Machine-learning estimates for real and hypothetical materials

compound & symmetry & method & estimated band gap with spin-orbit coupling [eV] \\
\hline
La$_{5}$Y$_{2}$Mg & Fmm2 & ML-r²SCAN & 0.00 \\